Estimated by a model fitted to DFT

surrogate r²SCAN+rVV10 gives a Fm$\bar{3}$m Ac(111)/Fd$\bar{3}$m HfMo$_2$(111) stack a work of separation per unit area of 3.04 J/m^2. surrogate r²SCAN+rVV10 predicts that a Fd$\bar{3}$m HfMo$_2$(111)/P6/mmm ZrB$_2$(0001) stack has a work of separation per unit area of 7.8 J/m^2. surrogate r²SCAN+rVV10 predicts that Fm-3m Pb(110) on C2/m CuAl(11-2) has a work of separation per unit area of 1.73 J/m^2. surrogate r²SCAN+rVV10 gives a Fd$\bar{3}$m PrPt$_2$(110)/P4/mmm CoPt(001) stack a work of separation per unit area of 4.09 J/m^2. surrogate r²SCAN+rVV10 predicts that Im-3m Mo(110) on P-4m2 AlGaAs2(112) [zincblende (110)] (remark: this method failed a lab check: work of separation) has a work of separation per unit area of 2.71 J/m^2. surrogate r²SCAN+rVV10 predicts that a P4$_1$2$_1$2 SiO$_2$(001)/P6$_3$/mmc SrIn$_2$P$_2$(0001) stack has a work of separation per unit area of 1.51 J/m^2. surrogate r²SCAN+rVV10 predicts that a P6$_3$/mmc Cd(10$\bar{1}$1)/Fm$\bar{3}$m Li$_3$Sb(111) stack (remark: this method failed a lab check: work of separation) has a work of separation per unit area of 0.83 J/m^2. surrogate r²SCAN+rVV10 predicts that a Pnma Cr$_3$C$_2$(001)/I4$_1$md NbP(103) stack has a work of separation per unit area of 3.79 J/m^2. surrogate r²SCAN+rVV10 gives a Pm$\bar{3}$m HfRu(110)/Pm$\bar{3}$m RbCaF$_3$(110) stack (remark: this method failed a lab check: work of separation) a work of separation per unit area of 1.05 J/m^2. surrogate r²SCAN+rVV10 predicts that a F$\bar{4}$3m NiMnSb(100)/Fd$\bar{3}$m ZnGa$_2$O$_4$(100) stack (remark: this method failed a lab check: work of separation) has a work of separation per unit area of 2.85 J/m^2. surrogate r²SCAN+rVV10 gives an I4/m Hf$_5$Te$_4$(110)/I4/mcm Mo$_2$B(101) stack a work of separation per unit area of 2.71 J/m^2. surrogate r²SCAN+rVV10 predicts that a R$\bar{3}$m CuGaO$_2$(01$\bar{1}$2)/P$\bar{4}$2m AgIn$_5$Se$_8$(001) stack has a work of separation per unit area of 0.42 J/m^2. surrogate r²SCAN+rVV10 gives a P$\bar{6}$m2 ZrTe(10$\bar{1}$0)/I4/mcm Ta$_2$B(101) stack a work of separation per unit area of 2 J/m^2. surrogate r²SCAN+rVV10 predicts that a Cmcm SrSn(010)/I$\bar{4}$ Ni$_3$P(101) stack has a work of separation per unit area of 1.97 J/m^2. surrogate r²SCAN+rVV10 predicts that P63/mmc Lu(0001) on Pm-3n Mo3Ge(111) has a work of separation per unit area of 3.97 J/m^2. surrogate r²SCAN+rVV10 predicts that a P4/mmm CoPt(100)/P$\bar{6}$m2 MoC(10$\bar{1}$1) stack has a work of separation per unit area of 4.06 J/m^2. surrogate r²SCAN+rVV10 gives a Pm$\bar{3}$m SrTl(100)/P$\bar{4}$m2 AlInAs$_2$(112) [zincblende (110)] stack (remark: this method failed a lab check: work of separation) a work of separation per unit area of 1.33 J/m^2. surrogate r²SCAN+rVV10 gives an I4$_1$/amd TiO$_2$(112)/P$\bar{3}$m1 Er$_2$O$_2$Se(01$\bar{1}$1) stack a work of separation per unit area of 0.85 J/m^2. surrogate r²SCAN+rVV10 predicts that a Fm$\bar{3}$m Co$_2$MnSn(110)/I4/mmm NbGa$_3$(101) stack has a work of separation per unit area of 3.1 J/m^2. surrogate r²SCAN+rVV10 predicts that a P$\bar{3}$m1 Cs$_2$PtC$_2$(10$\bar{1}$0)/P2/c GdTaO$_4$(001) stack has a work of separation per unit area of 0.49 J/m^2. surrogate r²SCAN+rVV10 predicts that Fd-3m Ti2C(111) on P63/mmc Ho(10-11) has a work of separation per unit area of 3.3 J/m^2. surrogate r²SCAN+rVV10 gives Pm-3n W(110) on P-3m1 Sc2C(0001) a work of separation per unit area of 3.25 J/m^2. surrogate r²SCAN+rVV10 predicts that a Pm$\bar{3}$m ScRh$_3$(111)/I4/mcm CuAl$_2$(211) stack has a work of separation per unit area of 4.14 J/m^2. surrogate r²SCAN+rVV10 predicts that F-43m CdTe(110) on Cmcm BaZnOS(110) has a work of separation per unit area of 0.8 J/m^2.